- CoNiAl2 (space group P4/mmm): ML-DFT (r2SCAN) volume-normalised absorption cross-section of a small spherical particle in water over 700–1350 nm 11 μm²/μm³
- orthorhombic Ag1 Hf1 Pt2 (space group Pmmn): ML-DFT (r2SCAN) density of electronic states at ε_F 0.34 per eV per atom
- Sn2Se3O (space group Pm): ML-r2SCAN+rVV10 and r2SCAN maximum effective transverse piezoelectric coefficient e_31,f 0.21 C/m2
- cubic Cu1 Mn2 Pd12 Zn6 (space group F-43m): ML-DFT (r2SCAN) interband contribution to ε_2 at 5 eV 5.7